Machine-learning estimates, not calculations

Q: What does ML-estimated HSE06 give for a N–F defect pair (N_i–F_i) in monoclinic hafnium(IV) oxide [P21/c, no. 14]?
A: The association energy (> 0 is attractive) for Fermi level at the host's own trapped hole's level is 0.46 eV.

Task: estimate the estimated HSE06 result for a F–Fe defect pair (F_i–Fe_Si) in Si (elemental silicon).
Answer: association energy (> 0 is attractive) for (Fe_Si–F_i)^{+} formed from Fe_Si^{0} + F_i^{+} 0.64 eV

Task: estimate the ML-HSE06 result for a Zn–Ca defect pair (Zn_In–Ca_In) in c-diindium trioxide.
Answer: association energy (> 0 is attractive) for Fermi level at the host's own trapped hole's level 0.86 eV

Q: What does ML-HSE06 give for a complex of a vanadium dopant on a Si site and an Au dopant on a C site in 4H-carborundum [P63mc, no. 186]?
A: The association energy (> 0 is attractive) for (Au_C–vanadium_Si)^{+} formed from Au_C^{0} + vanadium_Si^{+} is 1.51 eV.